amorphous Fe67B22C11 was studied in ML-r2SCAN (remark: a learned potential made the glass), where its E_form equals 0.1 eV atom⁻¹.
Within ML-r²SCAN with HSE06 band edges, F at the O position in V₃LaO₉ in P2₁/m, no. 11 (under the most favorable growth conditions for the defect) (remark: further charges may be stable) is found to have a midgap formation energy of 0.1 eV.
Within ML-r2SCAN, BaAs5 in P21 is found to have a predicted VBM–CBM gap of 0.6 eV.
Within ML-PBEsol, the (210) surface plane of SnMgBa₂ in Fm-3m, no. 225 is found to have a surface formation energy of 0.5 J/m2.
Al₃NiEr₃Ge₂ in P-62m, no. 189 was studied in ML-r2SCAN, where its resistivity ρ at 300 K equals 39 μΩ cm.
The (001) surface plane of CrGaCuO₄ in P4₁22, no. 91 was studied in ML-r²SCAN+U, where its E_vac − E_VBM equals 5.5 eV.
Within ML-r2SCAN, the (011) surface plane of Zn₂PtLi₅ in Pbam, no. 55 is found to have an electron work function of 2.9 eV.
Within ML-r²SCAN+rVV10, Os(0001) on top of MgAl₂O₄(001) (remark: this method failed a lab check) is found to have a work of separation W_sep of 0.9 J/m2.
InZn₂ in Fd-3m, no. 227 was studied in ML-r2SCAN, where its predicted VBM–CBM gap equals 0.0 eV.
The (100) surface of RhNiBe2 in Fm-3m was studied in ML-r2SCAN, where its surface formation energy equals 2.8 J/m2.
the ZnTe₀.₅S₀.₅/Zn₀.₆₈₇₅Cd₀.₃₁₂₅S₀.₃₇₅Se₀.₆₂₅ heterojunction, coherently strained to (001)-oriented ZnSe₀.₂₅Te₀.₇₅ was studied in ML-HSE06 + SOC (remark: this method failed a lab check), where its valence band offset of ZnS₀.₅Te₀.₅ with respect to Zn₀.₆₈₇₅Cd₀.₃₁₂₅S₀.₃₇₅Se₀.₆₂₅ equals 0.5 eV.
Al₅Zn₆P in Immm, no. 71 was studied in ML-r2SCAN, where its formation energy from the elements equals 0.1 eV atom⁻¹.